Crystal & Space group & Functional & Reflectance (dip in reflectance) [%] \\
\hline
AgNi$_2$SrSb$_2$ & No. 164 & ML-DFT-r2SCAN & 29.4 \\